Estimated by a model fitted to DFT

surrogate HSE06 predicts that a complex of a C_i interstitial and a lithium atom at an interstitial site in β-Ga2O3 has a stabilization energy of the pair in C_i(+2) + Li_i(+1) → C_i–Li_i(+3) of -0.51 eV.
ML-estimated HSE06 predicts that Al occupying one Ga site adjacent to the Se_N substitutional defect in wurtzite GaN (space group P63mc) has a Fermi-level-dependent binding energy at the valence band's top of -0.09 eV.
ML-predicted HSE06 gives the Hf vacancy with the Cr interstitial as its nearest neighbour in HfO2 (space group Pca21) a fixed-charge binding energy (q = -5) of 0.56 eV.
ML-HSE06 gives the As-on-In substitution and Ga occupying one P site on neighbouring sites in zinc-blende InP an equilibrium binding energy at the valence band's top of 0.35 eV.
ML-estimated HSE06 predicts that the Cl interstitial and one Pt atom in place of a host Si atom side by side in silicon has a binding energy (positive if they attract) (between neutral defects) of 1.46 eV.
ML-predicted HSE06 gives the Sr_Hf-Zn_Zr complex in HfZrO4 (space group Pc) (an ordered alloy) a binding energy of the complex formed via Sr_Hf(-2) + Zn_Zr(-2) → Sr_Hf–Zn_Zr(-4) of -0.33 eV.
ML-HSE06 gives the first-neighbour pair formed by the Ca_W substitutional defect and an interstitial Fe atom in bulk 2H-WS2 a stabilization energy of the pair in Ca_W(-2) + Fe_i(+1) → Ca_W–Fe_i(-1) of 1.25 eV.
ML-predicted HSE06 gives antimony replacing a gallium atom paired with an O_i interstitial in InGaZnO4 (space group P2/m) (an ordered alloy) a fixed-charge binding energy for Sb_Ga(+2) + O_i(-2) → Sb_Ga–O_i(0) of 1.97 eV.
ML-estimated HSE06 gives a complex of phosphorus on the gallium site and an extra, interstitial copper atom in zinc-blende GaAs an energy released by the reaction P_Ga(0) + Cu_i(-1) → P_Ga–Cu_i(-1) of 0.81 eV.
ML-HSE06 predicts that the nearest-neighbour pair of one Ge atom in place of a host Si atom and P substituting for Si in β-Si3N4 has an energy gain upon Ge_Si(0) + P_Si(+1) → Ge_Si–P_Si(+1) of 0.05 eV.
surrogate HSE06 predicts that one Te atom in place of a host Ge atom paired with the Ge monovacancy at nearest-neighbour distance in α-Ge has an energy lowering upon pairing, Te_Ge(+2) + v_Ge(-3) → Te_Ge–v_Ge(-1) of 2.42 eV.
ML-HSE06 gives As on La's site next to La on Al's site in rhombohedral LaAlO3 (space group R-3c) a binding energy in the neutral charge state of 0.76 eV.
ML-estimated HSE06 gives a complex of substitutional Ta on the Ti site and a single Ta atom replacing Sr at nearest-neighbour separation in tetragonal SrTiO3 (space group I4/mcm) a binding energy for E_F pinned at the host's own trapped hole's level of -0.04 eV.
ML-HSE06 gives substitutional Sn on the C site and Ge substituting for C on neighbouring sites in 4H-SiC (space group P63mc) a binding energy (positive if they attract) (Ge_C(0) + Sn_C(+1) → Ge_C–Sn_C(+1)) of -0.02 eV.
ML-HSE06 gives substitutional Mg on the La site adjacent to Nb occupying one La site in hexagonal La2O3 a binding energy (positive if they attract) (Fermi level at mid-gap) of 0.57 eV.
ML-estimated HSE06 gives Sr on the B site beside P in place of one B atom in h-BN (space group P63/mmc) a stabilization energy of the pair in P_B(+2) + Sr_B(0) → P_B–Sr_B(+2) of 1.16 eV.
surrogate HSE06 gives Sc at a site normally held by Al as a nearest neighbour of one Na atom in place of a host Al atom in wurtzite AlN a binding energy (positive if they attract) (Na_Al(-2) + Sc_Al(0) → Na_Al–Sc_Al(-2)) of 0.02 eV.
ML-HSE06 gives Lu on Be's site next to P on O's site in wurtzite BeO (space group P63mc) a complex binding energy, Lu_Be(+1) + P_O(-1) → Lu_Be–P_O(0) of 1.45 eV.
estimated HSE06 predicts that a Be interstitial beside As substituting for Se in zinc-blende ZnSe has a defect-pair binding energy for As_Se(-1) + Be_i(+2) → As_Se–Be_i(+1) of 1.35 eV.
ML-HSE06 gives the Ba_Y-V_Y pair in cubic Y2O3 (space group Ia-3) a binding energy (positive if they attract) (Fermi level at the conduction band's bottom) of -0.46 eV.
estimated HSE06 predicts that a nearest-neighbor pair of an extra, interstitial iron atom and hafnium replacing a tungsten atom in bulk 2H-WSe2 has a binding energy (positive if they attract) (Hf_W(-1) + Fe_i(+2) → Hf_W–Fe_i(+1)) of 1.23 eV.
ML-HSE06 predicts that the nearest-neighbour pair of Cu substituting for Zr and an extra F atom between lattice sites in monoclinic ZrO2 has an energy released by the reaction Cu_Zr(-1) + F_i(0) → Cu_Zr–F_i(-1) of 1.31 eV.
surrogate HSE06 gives the Sc-on-Al substitution adjacent to N at an interstitial site in theta-Al2O3 (space group C2/m) a defect-pair binding energy for Sc_Al(0) + N_i(+1) → Sc_Al–N_i(+1) of 0.16 eV.
surrogate HSE06 gives a nearest-neighbor pair of substitutional Lu on the Sn sublattice and In in place of one Sn atom in rutile SnO2 (space group P42/mnm) a binding energy with pair and constituents neutral of 0.69 eV.